Task: estimate the ML-r²SCAN+U and HSE06 result for MgFe3Te4 (Cm, No. 8).
Answer: ε0 − ε∞ 1.84

Q: What does ML-r²SCAN+rVV10 and HSE06 give for CaAsF5 (C2/c, No. 15)?
A: The ε0 − ε∞ is 3.42.

Task: estimate the ML-r²SCAN and r²SCAN+rVV10 result for RbPtTe (Pmma, No. 51).
Answer: ε0 − ε∞ 2.89

Task: estimate the ML-r²SCAN and r²SCAN+rVV10 result for YSbSe3 (P2_1/m, No. 11).
Answer: ε0 − ε∞ 10.6